Estimated by a model fitted to DFT

[estimated r2SCAN+rVV10] I4/mcm Pt3Ge(211) on R-3m Sr3V2O8(0001) (remark: this method failed a lab check: work of separation): work of separation = 1 J/m²
[estimated r2SCAN+rVV10] film of Ta₂Ni (110) [I4/mcm] on As (0001) [R3̄m]: work of separation = 3.32 J/m²
[estimated r2SCAN+rVV10] film of MoP (101̄0) [P6̄m2] on AlP (110) [F4̄3m] (remark: this method failed a lab check: work of separation): work of separation = 1.33 J/m²
[estimated r2SCAN+rVV10] P4/mbm Nb3B2(100) on P4/mmm NbRu(110): work of separation = 5.05 J/m²
[estimated r2SCAN+rVV10] film of YZn (111) [Pm3̄m] on MgBe₂N₂ (0001) [P3̄m1] (remark: this method failed a lab check: work of separation): work of separation = 1.22 J/m²
[estimated r2SCAN+rVV10] film of ThRh₃ (111) [Pm3̄m] on Rb₂HgO₂ (001) [I4/mmm] (remark: this method failed a lab check: work of separation): work of separation = 0.75 J/m²
[estimated r2SCAN+rVV10] film of Fe₃Al (100) [Fm3̄m] on Mg₂Sn (111) [Fm3̄m] (remark: this method failed a lab check: work of separation): work of separation = 1.79 J/m²
[estimated r2SCAN+rVV10] Ir (111) coating on scheelite-type PbWO₄ (101) (remark: this method failed a lab check: a work of adhesion's change between two substrates): work of separation = 0.79 J/m²
[estimated r2SCAN+rVV10] Ga (010) coating on CuAl2-type Ta₂Si (112) (remark: this method has passed no lab check, and failed one on pairs that react): work of separation = 2.9 J/m²
[estimated r2SCAN+rVV10] film of SrP (101̄0) [P6̄2m] on Ag₂SeO₄ (011) [Fddd]: work of separation = 1.89 J/m²
[estimated r2SCAN+rVV10] film of YZn (100) [Pm3̄m] on CuInTe₂ (103) [I4̄2d] (remark: this method failed a lab check: work of separation): work of separation = 2.32 J/m²
[estimated r2SCAN+rVV10] film of MoC (101̄0) [P6̄m2] on MnAs (101̄0) [P6₃/mmc]: work of separation = 2.31 J/m²
[estimated r2SCAN+rVV10] Ca (001) coating on Al-terminated 211 MAX-type Ta₂AlC (0001) (remark: this method has passed no lab check, and failed one on pairs that react): work of separation = 1.83 J/m²
[estimated r2SCAN+rVV10] film of FePt (100) [P4/mmm] on Ti₂O (101̄0) [P3̄m1]: work of separation = 5.18 J/m²
[estimated r2SCAN+rVV10] Pt(001) on SiC(10−10) (4H structure) (remark: this method failed its lab check): work of separation = 3.99 J/m²
[estimated r2SCAN+rVV10] film of Hf₃AlN (010) [Cmcm] on TaB (001) [Cmcm]: work of separation = 5.64 J/m²
[estimated r2SCAN+rVV10] Fm-3m Pt(100) on Pnma AlO2H(100) (remark: this method failed a lab check: work of separation): work of separation = 0.53 J/m²
[estimated r2SCAN+rVV10] film of TlCl (100) [Pm3̄m] on HfZrO₄ (001) [P1̄] [baddeleyite (001)]: work of separation = 0.35 J/m²
[estimated r2SCAN+rVV10] film of Rh₂O₃ (001) [Pbcn] on Na₂Te (110) [Fm3̄m]: work of separation = 1.67 J/m²
[estimated r2SCAN+rVV10] R-3m MoB2(10-11) on R-3m KTbS2(10-14) (remark: this method failed a lab check: work of separation): work of separation = 1.54 J/m²
[estimated r2SCAN+rVV10] film of TiW (110) [Fd3̄m] [bcc (110)] on YNiSb (110) [F4̄3m] (remark: this method failed a lab check: work of separation): work of separation = 3.43 J/m²
[estimated r2SCAN+rVV10] film of TaSi₂ (0001) [P6₄22] on Ti₂GaC (0001) [P6₃/mmc]: work of separation = 4.89 J/m²
[estimated r2SCAN+rVV10] C2/m Hf2Te(001) on I4/mcm BaTe2(100) (remark: this method failed a lab check: work of separation): work of separation = 1.02 J/m²
[estimated r2SCAN+rVV10] P-6m2 NbN(10-10) on Cmcm TaB(010): work of separation = 4.08 J/m²
[estimated r2SCAN+rVV10] Al₃Sc (111) coating on rhenium trioxide-type ReO₃ (110) (remark: this method has passed no lab check, and failed one on pairs that react): work of separation = 2.01 J/m²
[estimated r2SCAN+rVV10] Sr(111) on IrSi(011) (MnP structure) (remark: this method has passed no lab check, and failed one on pairs that react): work of separation = 2.42 J/m²
[estimated r2SCAN+rVV10] film of YSe (100) [Fm3̄m] on AuSn₄ (010) [Ccce]: work of separation = 1.24 J/m²
[estimated r2SCAN+rVV10] film of ScNiBi (110) [F4̄3m] on CsAu (110) [Pm3̄m]: work of separation = 1.18 J/m²
[estimated r2SCAN+rVV10] film of FeAl₃Si₂ (110) [Pbcn] on YNiSb (100) [F4̄3m] (remark: this method failed a lab check: work of separation): work of separation = 2.33 J/m²
[estimated r2SCAN+rVV10] film of TiSi₂ (001) [Cmcm] on Ag₄SiO₄ (111) [P4₂/n] (remark: this method failed a lab check: work of separation): work of separation = 2.26 J/m²
[estimated r2SCAN+rVV10] film of ThRh₃ (100) [Pm3̄m] on CaSnO₃ (101̄4) [R3̄] (remark: this method failed a lab check: work of separation): work of separation = 1.95 J/m²
[estimated r2SCAN+rVV10] film of MoO₂ (100) [P4₂/mnm] on Ir (111) [Fm3̄m]: work of separation = 2.28 J/m²